| Crystal | Space group | System | Theory | Remark | Result |
|---|---|---|---|---|---|
| CeNa3Se6Ti2 | C2/m | - | ML-r2SCAN+rVV10 | - | E_form -1.55 eV atom⁻¹ |
| Bi6O16P2V | C2 | (20-3)-oriented surface, from the bulk band edges | ML-HSE | - | ionisation energy 6.18 eV |
| a-(GeO2)0.602(Al2O3)0.136(SiO2)0.216(SrO)0.045 | - | - | ML-r²SCAN | a learned potential made the glass | ε(0) 6.35 |
| NiPt3RhSr2W | P-3 | - | ML-r²SCAN | - | bulk modulus K 120 GPa |
| a-(B2O3)0.462(In2O3)0.218(ZrO2)0.319 | - | - | ML-r2SCAN+rVV10 | a learned potential made the glass | Young's modulus of elasticity 83 GPa |
| β-Mg2Si(110)/matlockite-type BaHCl(001) stack | - | - | ML-r2SCAN+rVV10 with HSE06 band edges | - | VBO (Mg2Si relative to BaHCl) 3.21 eV |
| Li2ZnSnS4 | P-42m | at 300 K | ML-r²SCAN | - | phonon thermal conductivity of the isotopically pure crystal 12.0 W/(m·K) |
| Mg2N9Zr6 | C2 | (021)-oriented surface | ML-r²SCAN | - | work function φ 2.77 eV |
| O7RhSb2Sr | P21/c | - | ML-HSE | - | ion-clamped dielectric constant 4.68 |
| Ga0.6875Al0.3125Sb/AlAs heterojunction, pseudomorphic on InAs(001) | - | - | ML-HSE06+SOC | this method failed a lab check | VBO (Al0.3125Ga0.6875Sb relative to AlAs) 0.76 eV |
| Na9O18RhSi6 | Pc | - | ML-r2SCAN+rVV10 | - | electron effective mass 6.5 m_e |
| Sc2Pt9Zn | P4/mmm | (113) surface | ML-GGA-PBEsol | - | work function φ 4.90 eV |
| Cs2In2Mn6O16 | P-1 | - | ML-r²SCAN | - | electron effective mass 4.4 m_e |
| monoclinic SrGa4O7(100)/cubic Si(100) stack | - | - | ML-r2SCAN+rVV10 with HSE06 band edges | - | VBO (SrGa4O7 relative to Si) -3.01 eV |
| Ag3In/AlGaAs2(001) metal-semiconductor junction | - | - | ML-r2SCAN with HSE06 band edges | this method failed a lab check | electron injection barrier 1.15 eV |
| TaS2/monolayer WSe2 contact | - | - | ML-r2SCAN+rVV10 | - | rigid work of separation 0.35 J m-2 |
| amorphous Ti60B40 oxide | - | - | ML-r2SCAN+rVV10 | a learned potential made the glass | ρ 3.19 g/cm^3 |
| CoFe16Ge6Ho2Si2 | R3 | - | ML-r²SCAN | - | resistivity ρ at 300 K 82 micro-ohm cm |
| CsS2Sb | P21/c | - | ML-r²SCAN | - | electronic contribution to the dielectric constant from r2SCAN 5.24 |
| ScSb3(PO4)6 | R3 | - | ML-r²SCAN | - | ε(0) 6.9 |
| NbSi2Zr | P-6m2 | - | ML-r²SCAN | without LO-TO splitting | highest Γ-point phonon frequency 406 1/cm |
| F8HfSi | Cccm | H_i defect | an ML model of the study of a defect (r2SCAN+rVV10, against HSE06's band edges) | further charges may be stable | formation energy of the defect with the Fermi level at mid-gap, under growth conditions that favour it 1.17 eV |
| Co6NdNi6Pt3 | P63/m | - | ML-r²SCAN | 4f levels left out | estimated band gap 0.00 eV |
| a-(Al2O3)0.464(P2O5)0.273(SiO2)0.182(B2O3)0.082 | - | - | ML-r2SCAN+rVV10 | a learned potential made the glass | ρ 2.56 g/cm^3 |
| Br8Mn3Pb | R-3m | - | ML-r2SCAN+U+rVV10 | - | electron effective mass 1.25 m_e |
| Ca2N2OSi | R-3m | Ni_Ca defect | ML-r2SCAN with HSE06 band edges | further charges may be stable | (+/0) thermodynamic transition level above the valence band edge 0.65 eV |
| a-(GeO2)0.974(Sc2O3)0.026 | - | - | ML-HSE | a learned potential made the glass | estimated electronic gap counting tail states 4.81 eV |
| HfMgN2 | I41/amd | Nb_Hf defect | ML-DD-RSH-CAM | further charges may be stable | (+/0) thermodynamic transition level above the valence band edge 1.80 eV |
| Ba3Fe2O5 | Immm | - | ML-r2SCAN+U | - | bulk modulus K 94 GPa |
| amorphous SiO2/HfO2 interface modified by an oxide layer of 75 at.% Tm and 25 at.% B on a cation basis | - | - | ML-r²SCAN | a learned potential made the glass; this method failed a lab check; the HfO2 is largely crystalline | gate threshold voltage shift -0.212 V |
| HfN10Sr5Y5 | C2/m | - | ML-r²SCAN | - | modulus of elasticity in shear 81 GPa |
| Au(001) on BaO(001) (rock salt structure) | - | - | ML-r2SCAN+rVV10 with HSE06 band edges | - | electron injection barrier 2.30 eV |